hexagonal PdTe (10$\bar{1}$0) on top of fcc Cu (100) by ML-r2SCAN+rVV10 (remark: this method failed a lab check) => work of separation W$_{sep}$ 1.87 J/m2